Predictions of a model fitted to DFT for real and hypothetical materials (not calculations):

amorphous (Ta2O5)0.342(TiO2)0.336(PbO)0.322 by ML-r2SCAN+rVV10 (remark: a learned potential made the glass) => density 7.14 g/cm³
InLaO3 (Pnma) by ML-r2SCAN => static dielectric constant 24.2
amorphous Sc89Hf11 oxide by ML-r2SCAN+rVV10 (remark: a learned potential made the glass) => density 4.59 g/cm³
CoMg (Cm) by ML-r2SCAN => shear modulus 43.8 GPa
amorphous (Bi2O3)0.418(TeO2)0.582 by ML-r2SCAN (remark: a learned potential made the glass) => static dielectric constant 26.6
Y3Nb2SbO12 (P2) by ML-r2SCAN => electronic permittivity by r2SCAN 4.48
Al7Cu24Pd (Imm2) by ML-r2SCAN => formation energy -0.18 eV per atom
interface of Ga0.875In0.125Sb with GaSb0.875As0.125, (001) orientation, at the in-plane lattice constant of AlSb by ML-HSE06 + spin-orbit coupling (remark: this method failed a lab check) => electron barrier from the first layer into the second -0.09 eV
Ti3C2Cl2/MoTe2 monolayer by ML-r2SCAN+rVV10 with HSE06 band edges (remark: this method failed a lab check) => electron barrier 0.88 eV
Pt(111) on N-ended Ta2N(11−21) (ε-Fe2N structure) by ML-r2SCAN+rVV10 (remark: this method failed a lab check) => work of separation 3.21 J/m²
CsIrLi6O6 (R-3m) by ML-r2SCAN => electronic permittivity 4.63
Cs2Li2SiO4 (P-42m) by ML-r2SCAN => mean lattice thermal conductivity with one isotope of each element at 300 K by the Boltzmann equation in r2SCAN 1.67 W/(m K)
BMg2N3Zn (Pnma) by ML-HSE06 => electronic permittivity 4.04
Au2SbAsTe2 (F-43m) by ML-r2SCAN+rVV10 => estimated band gap 0.00 eV
O8Ti7 (P-1), Va_O[0] center, O-rich chemical potentials by ML-r2SCAN => formation energy 5.61 eV
Ba6Ge4PSb8 (Cc), Va_Sb center by ML-r2SCAN with HSE06 band edges (remark: further charges may be stable) => transition level above valence band (+1/0) 0.53 eV
SrLa2In2O7 (Pbam) by ML-r2SCAN => electron effective mass 0.43 electron masses
AmKNaNbO5 (P4/nmm), temperature: 300 K by ML-r2SCAN => isotopically pure lattice thermal conductivity 2.52 W/(m K)
Co5MnZn4 (P4/mmm) by ML-r2SCAN => shear modulus 76 GPa
B-ended aluminium diboride-type VB2(0001)/Re(0001) interface by ML-r2SCAN+rVV10 (remark: this method failed a lab check) => work of separation 5.10 J/m²
O3SbY(11-20) (R3m) by ML-r2SCAN => surface energy 0.87 J/m²
bromine in aluminum at 400 K by ML-r2SCAN => free energy of segregation to grain boundaries -1.65 eV
tetragonal Ba4As2O(001)/tetragonal MgSiAs2(101) heterointerface by ML-r2SCAN+rVV10 with HSE06 band edges => valence offset (film less substrate) 0.50 eV
Mg2O8Ti3 (C2/m), H_i center by ML-HSE06 (remark: further charges may be stable) => transition level above valence band (+1/0) 3.74 eV
As2BNb2Si (P-4m2) by ML-r2SCAN => formation energy -0.58 eV per atom
AsCo2Cr(1 1 0) (Fm-3m) by ML-r2SCAN => surface energy 1.60 J/m²
LaZn4In2Ge4 (Cc) by ML-r2SCAN => estimated band gap 0.00 eV
O16RuSi4Sn3 (C2) by ML-r2SCAN+rVV10 => shear modulus 91 GPa
La0.7Sc0.3O1.5 on a Ga2AsP substrate by ML-r2SCAN with hybrid band edges (remark: a learned potential made the glass; this method failed a lab check) => electron barrier 1.57 eV
Ca2FN (Fd-3m), Li_Ca center by ML-r2SCAN with HSE06 band edges (remark: further charges may be stable) => transition level above valence band (0/-1) 0.85 eV
amorphous (SrO)0.675(La2O3)0.325 by ML-HSE06 (remark: a learned potential made the glass) => estimated gap with tail states 4.14 eV
K3Rb2S12Y3(0 1 -1) (P-1) by ML-r2SCAN+rVV10 => ionization energy 3.90 eV